Machine-learning estimates, not calculations

Vacancy-mediated N diffusion in SiC (F-43m) (3C, on Si's site, paired with a vacancy of Si, charge +3) was studied in surrogate r2SCAN, where its rate-limiting migration barrier equals 6.52 eV.